Within ML-r²SCAN+rVV10 with HSE06 band edges, F at the S position (F$_{S}$) in rhombohedral indium monosulfide (R3m, No. 160) (in the growth that favours it most) (remark: further charges may be stable) is found to have a formation energy (E$_F$ = E$_g$/2) of 0.94 eV.
Within an ML model of the study of a defect (r²SCAN+rVV10, against HSE06's band edges), interstitial H in SrAg2SiS4 (I222) (remark: further charges may be stable) is found to have a formation energy of the defect with the Fermi level at mid-gap, under growth conditions that favour it of 1.38 eV.
Within ML-r²SCAN with HSE06 band edges, Na in an interstitial position (Na$_{i}$) in keutschite (AgCu$_2$AsS$_4$) (in the growth that favours it most) (remark: further charges may be stable) is found to have a formation energy (E$_F$ = E$_g$/2) of 1.70 eV.
Within an ML model of the study of a defect (r²SCAN, against HSE06's band edges), Ag in an interstitial position (Ag$_{i}$) in monoclinic ordered Sc$_{0.25}$Ga$_{0.75}$N (Cm, No. 8) (remark: further charges may be stable) is found to have a formation energy of the defect with the Fermi level at mid-gap, under growth conditions that favour it of 4.56 eV.